| compound | method | remark | Schottky barrier to the conduction band [eV] |
|---|---|---|---|
| P213 RhSi(100) on F-43m InSb(100) | ML-r²SCAN+rVV10 with HSE06 band edges | this method failed a lab check | 0.0 |
| cubic CoSi2(110) contact on cubic BeS(100) | ML-r²SCAN+rVV10 with HSE06 band edges | this method failed a lab check | 2.1 |
| tetragonal Hf3Ge(100) contact on orthorhombic LaYO3(001) | ML-r²SCAN+rVV10 with HSE06 band edges | this method failed a lab check | 2.1 |
| trigonal TiSe2(0001) contact on cubic LiI(100) | ML-r²SCAN+rVV10 with HSE06 band edges | this method failed a lab check | 4.1 |
| hexagonal C(0001) contact on monoclinic BiS2(10-1) | ML-r²SCAN+rVV10 with HSE06 band edges | this method failed a lab check | 0.4 |
| Fm-3m Au(110) on Aea2 Si2CN4(100) | ML-r²SCAN+rVV10 with HSE06 band edges | this method failed a lab check | 3.8 |
| Cmcm Y3Ge4(001) on I-4 ZnGa2S4(100) | ML-r²SCAN+rVV10 with HSE06 band edges | this method failed a lab check | 1.2 |
| Fe2P-type Pd2Si(0001) contact on polar orthorhombic ZrO2(100) | ML-r²SCAN+rVV10 with HSE06 band edges | this method failed a lab check | 1.2 |
| face-centered cubic Pd(100) contact on rhombohedral SrNiF6(11-20) | ML-r²SCAN+rVV10 with HSE06 band edges | this method failed a lab check | 0.5 |
| cubic CoSi2(110) contact on orthorhombic BaZnF4(110) | ML-r²SCAN+rVV10 with HSE06 band edges | this method failed a lab check | 2.7 |
| ε-Ni3N(0001) contact on cubic InSb(111)A | ML-r²SCAN+rVV10 with HSE06 band edges | this method failed a lab check | -0.1 |
| rhombohedral Ni3Se2(10-11) contact on cubic BaZrO3(100) | ML-r²SCAN+rVV10 with HSE06 band edges | this method failed a lab check | 2.2 |